- tetragonal CsAgO (101) grown on monoclinic Sr2B2O5 (001): ML-r²SCAN+rVV10 with HSE06 band edges conduction band offset ΔEc (positive if lower in Sr2B2O5) -2.05 eV